Estimates only: a machine-learned model predicted what each named method would give, and no value below is a calculation or measurement. Some random noise has been added.

Here the pairing energy (isolated neutral defects minus neutral pair, positive if bound) for BAs (F-43m) containing an extra vanadium atom between lattice sites and the Br-on-As substitution as nearest neighbours is given by surrogate HSE06 as 1.2 eV.
Method: surrogate r2SCAN; property: segregation energy (dopant energy at the best interface site minus that inside the semiconductor); structure: F at an interstitial site at the interface that Si(001) forms with ScNi (remark: an idealized interface); value: about -1.96 eV.
The surrogate HSE06 prediction for the defect binding energy (pair and separate parts all uncharged, positive means bound) of Cd on the Ge sublattice immediately neighbouring interstitial Al in SiGe is 2.00 eV.
Within the surrogate r2SCAN approximation, the interfacial work of separation for the interface between Ni(001) and Mg-ended cubic perovskite-type KMgF3(001) containing Al at 1/3 monolayer coverage (remark: not checked against measurements) takes the value 0.7 J/m2.
Applied to the Pt (fcc)/Ge(111) heterointerface hosting the Au interstitial (remark: an idealized interface), surrogate r2SCAN gives the segregation energy (minimum dopant energy over interface sites minus its energy within the semiconductor) as -2.5 eV.
Checked the surrogate HSE06 defect binding energy (pair and separate parts all uncharged, positive means bound) for one Ni atom in place of a host Zn atom immediately neighbouring an extra Sc atom between lattice sites in zinc-blende ZnTe and got 1.68 eV.
The surrogate HSE06 prediction for the binding energy (separated minus paired, all defects neutral) of a single vacancy with Hf substituting for Ge as its nearest neighbour in germanium is 2.65 eV.
The entry for H substituting for Ge in the first coordination shell of a single Mn atom replacing Ge in germanium records the surrogate HSE06 neutral-pair binding energy (positive when the pair is more stable than its separate neutral parts) as 1.1 eV.
The entry for Au(111) in contact with TiN(110) (rock salt structure) across an interface containing 1.2e15 atoms/cm² of Al (remark: this method has passed no lab check, and failed one on pairs that react) records the surrogate r2SCAN+rVV10 relaxed film-substrate work of separation as about 3.0 J/m².
The surrogate r2SCAN result for the relaxed work of adhesion of Al(111) on HfO2(101) (tetragonal zirconia structure) with an amount of C equivalent to 0.86 ML where the two meet (remark: not checked against measurements) is 1.7 J/m².
Note on the nearest-neighbour pair of the Sr_Ge substitutional defect and S substituting for Si in SiGe, ordered as zinc blende (the real alloy is random): association energy (energy released on pairing, with all species neutral) with surrogate HSE06 is 3.2 eV.
Within surrogate r2SCAN+rVV10, the relaxed work of separation for an interface holding Cl at 1/4 monolayer coverage between TiAl(101) and BeAl2O4(101) (olivine structure) (remark: this method failed a lab check: a work of adhesion's change between two substrates) comes to about 0.52 J/m².
With surrogate r2SCAN, the best-site segregation energy (interface minus semiconductor interior) for interstitial N at the interface of Si(001) with an overlayer of Cr (bcc) (remark: an idealized interface) is about -1.7 eV.
At the surrogate r2SCAN level, the relaxed film-substrate work of separation for a layer of TiAl(101) on a substrate of BeAl2O4(101) (olivine structure) with 3.5e14 atoms/cm² of Cl sandwiched between them (remark: not checked against measurements) is about 0.1 J/m².
System: the nearest-neighbour pair of the C interstitial and substitutional Si in germanium; functional: surrogate HSE06; pairing energy (isolated neutral defects minus neutral pair, positive if bound): 0.38 eV.
